Estimates, from a fitted model

# ML-estimated electrical resistivity [μΩ-cm]; ML-estimated enthalpy of formation ΔH_f [eV/atom]; ML-estimated bulk modulus [GPa]; ML-estimated Debye temperature [K]; ML-estimated heat conductivity [W/(m K)]
CuIrSi | 82 -0.41 192 312 12.6
Ni3Se2Sn2 | 46.3 -0.35 80 254 17.2
As3Cu | 76 -0.03 68 288 4.58
Ca5Pb3Ti | 143 -0.56 42.7 205 1.18
cubic ScNi4Cd0.97In0.03 [F-43m, No. 216] | 27.4 -0.36 150 363 30.1
CoTa | 45.5 -0.23 243 334 21.0
Ba2NiGa12 | 33.8 -0.36 62 279 23.1
Al3B2Y | 22.6 -0.43 115 593 40.7